tetragonal intermetallic Hf2RuZnBi2 (#122); ML-r2SCAN + SOC; valence-band spin splitting: 16.37 meV
orthorhombic MgAl2SiAs4 (#19); ML-DFT-r2SCAN; maximum longitudinal piezoelectric stress coefficient: 0.06 C/m²
hexagonal GaBiO3 (gallium bismuth oxide) (#194); ML-DFT-HSE06; electronic polarizability volume: 8.8 Å³ per formula unit
tetragonal Li2HAt (#129); ML-r2SCAN shifted to the HSE06 gap + SOC; n⊥c (λ = 589 nm): 2.16
tetragonal CrAmOS (#129); ML-DFT-r2SCAN; real permittivity ε′ at 633 nm: 5.1
LaMg2Sn2Ga2 (R-3m); ML-DFT-r2SCAN; bulk modulus B: 52 GPa
monoclinic Zr4O5N2 (#12); ML-r2SCAN shifted to the HSE06 gap; refractive-index anisotropy at 589 nm: 0.119
Se15H10F3NO2 (P21); ML-r2SCAN+rVV10 shifted to the HSE06 gap; predicted energy difference ΔE (absorption onset minus band gap): 0.085 eV